Surrogate-model predictions

Compound; Theory; Remark; Result
Pnma SrSnO3(001) on Pbcn AlTaO4(010); ML-predicted r2SCAN+rVV10; -; interface separation energy 1.5 J m⁻²
cubic RhSi (110)/cubic KH (100); ML-predicted r2SCAN+rVV10; this method failed a lab check: work of separation; interface separation energy 0.8 J m⁻²
cubic Rh (110)/cubic TbZn (100); ML-predicted r2SCAN+rVV10; -; interface separation energy 4.8 J m⁻²
I41md NbAs(101) on Pnma TcP3(100); ML-predicted r2SCAN+rVV10; this method failed a lab check: work of separation; interface separation energy 2.2 J m⁻²
interface between La (001) and GaN (10−10); ML-predicted r2SCAN+rVV10; this method failed its lab check; work of interfacial separation per unit area 2.4 J m⁻²
orthorhombic PtSi (100)/cubic Ta (110); ML-predicted r2SCAN+rVV10; -; interface separation energy 4.2 J m⁻²
interface between Re (0001) and TaC (110); ML-predicted r2SCAN+rVV10; this method has passed no lab check, and failed one on pairs that react; work of interfacial separation per unit area 5.6 J m⁻²
orthorhombic Pd2B (010)/cubic Cu (110); ML-predicted r2SCAN+rVV10; -; interface separation energy 2.7 J m⁻²
hexagonal Ti2InN (0001)/hexagonal SrAg5 (0001); ML-predicted r2SCAN+rVV10; -; interface separation energy 3 J m⁻²
hexagonal RhTe (10-10)/cubic Na2S (110); ML-predicted r2SCAN+rVV10; this method failed a lab check: work of separation; interface separation energy 0.4 J m⁻²
Pm-3m MgAu(110) on R-3c LaAlO3(10-14); ML-predicted r2SCAN+rVV10; this method failed a lab check: work of separation; interface separation energy 1 J m⁻²
tetragonal Fe2B (001)/orthorhombic Ba2ZnSb2 (010); ML-predicted r2SCAN+rVV10; this method failed a lab check: work of separation; interface separation energy 1.4 J m⁻²